Properties predicted by machine learning for real and hypothetical materials.

According to ML-r2SCAN, Nd3Th3FeSnIr [#8] has a bulk modulus of 61 GPa.

According to ML-r²SCAN with hybrid band edges, the amorphous Si0.6Ga0.4O1.8/InP interface (remark: a learned potential made the glass; this method failed a lab check) has an electron barrier of 2.6 eV.

According to ML-r²SCAN+rVV10, IGZO glass (Ga:In:Zn = 49:30:21) (remark: a learned potential made the glass) has a formation energy of -1.9 eV/atom.

According to ML-r²SCAN+U, CaCo(SeO4)2 [#173] has a hole mass of 13 m_e.

According to ML-r²SCAN, quasi-harmonic to first order, CrCN2 [#141] has a mean linear thermal expansion at 300 K by r2SCAN of 7 10⁻⁶/K.

At the ML-HSE06 level, Ba18Cu6Ir6S19 [#14] shows an estimated band gap of 0.5 eV.

At the ML-r²SCAN with HSE06 band edges level, the PtSn2/O-terminated diamond(100) contact (remark: this method failed a lab check) shows an electron barrier of 3.1 eV.

According to ML-r2SCAN, iron-zirconium-tungsten-phosphorus glass (67 at.% Fe, 15 at.% Zr, 9 at.% W and 9 at.% P) (remark: a learned potential made the glass; the modulus is about 15% above a fully relaxed glass's) has a Young's modulus of 135 GPa.

According to ML-r²SCAN+rVV10, KSbW2O8 [#82] has a bulk modulus of 50 GPa.

According to ML-r²SCAN and r²SCAN+rVV10, SnSbAlS4 [P21] has a static permittivity of 23.

At the ML-r²SCAN+rVV10 level, a (10-14)-oriented CsTlBr2 surface [#166] shows an ionization potential of 5.5 eV.

At the ML-r²SCANh level, V2O5 [Pbam] shows a static permittivity of 25.

According to ML-r2SCAN, the ErSi/O-terminated diamond(110) contact has an interface energy of -3.4 J/m².

According to ML-r²SCAN and HSE06, FeRh15O24 [P1] has an electronic permittivity of 8.

According to ML-r²SCAN+rVV10 with HSE06 band edges, the ZrSe2(0001) (P-3m1)/YOF(0001) (R-3m) interface has a valence offset (film less substrate) of 1.3 eV.

At the ML-r²SCAN with HSE06 band edges level, a Ge antisite on the Cs site in Cs2CdGeS4 [#29] (growth conditions giving the lowest defect formation energy) (remark: further charges may be stable) shows a formation energy with Fermi level in mid gap of 1.5 eV.

At the ML-r2SCAN level, a film of Be3Si on amorphous ZrO2 (remark: a learned potential made the glass; this method failed a lab check) shows an effective work function of 3.6 eV.

According to ML-r2SCAN, the ZrB12/AlP(110) contact has an interface energy of 1.6 J/m².

At the ML-r2SCAN level, the a-SiO2/a-HfO2 heterostructure with a ternary oxide interlayer of 50 cation% La and 50 cation% Sn at a cation sheet density of 3.6×10¹⁴ cm⁻² (remark: a learned potential made the glass; this method failed a lab check; the HfO2 is largely crystalline) shows a threshold shift of -0.37 V.

At the ML-r²SCAN with hybrid band edges level, amorphous Sn0.7Hf0.3O2 on Si (remark: a learned potential made the glass; this method failed a lab check) shows an electron barrier of -0.7 eV.

At the ML-r²SCAN+rVV10 level, Cs3CuTeSe9 [#64] shows a mean electron mass of 1.2 electron masses.

According to ML-r2SCAN, EuNi2P2 [#139] has a plasma frequency of 3.6 eV.

At the ML model of a dielectric-dependent hybrid + spin-orbit coupling level, β-Al0.5In0.5GaO3/β-AlIn0.5Ga0.5O3 on β-Al0.25In0.25Ga1.5O3(−201) (remark: this method failed a lab check) shows an electron barrier from the first layer into the second of 0.2 eV.

According to ML-r²SCAN+rVV10, Al3Sc(111) on B-ended NbB2(0001) (aluminium diboride structure) (remark: this method failed a lab check) has a work of separation of 3.2 J/m².

At the ML-r2SCAN level, K2PrTa5O15 [#127] (remark: 4f levels left out) shows an estimated band gap of 3.2 eV.

At the ML-r²SCAN+rVV10 level, YPO4(100) covered by Zn(0001) (remark: this method failed a lab check) shows a work of separation of 0.5 J/m².

According to ML-DD-RSH-CAM, a N dopant on an O site in Sr2InTaO6 [#12] (remark: further charges may be stable) has a transition level above valence band (0/-1) of 3.0 eV.

At the ML-r2SCAN level, Ca4BiNTe [#63] shows a mean lattice thermal conductivity with one isotope of each element at 300 K by the Boltzmann equation in r2SCAN of 3.2 W/(m K).

At the ML-r²SCAN+rVV10 level, the NbTcTe4 homobilayer (remark: this method failed a lab check) shows a work of separation of 0.35 J/m².

At the ML-r²SCAN+D3 level, germanium-antimony-tellurium-selenium glass (10 at.% Ge, 12 at.% Sb, 57 at.% Te and 21 at.% Se) (remark: a learned potential made the glass) shows a formation energy of 0.0 eV/atom.

According to ML-r2SCAN, a (20-1)-oriented V3W4Mg4 surface [#12] has a surface energy of 1.4 J/m².

According to an ML model of a dielectric-dependent hybrid + spin-orbit coupling, the β-AlxIn1−xGaO3 (x = 0.5)/β-Ga2O3 heterojunction on a (001) β-In0.25Ga1.75O3 substrate (remark: this method failed a lab check) has an electron barrier from the first layer into the second of -0.1 eV.